Estimates from a network trained on simulations for known or invented materials:

Formula, Theory, Density ρ [g/cm3]
amorphous Sr57Si31La12 oxide, an ML model of a learned potential, 4.22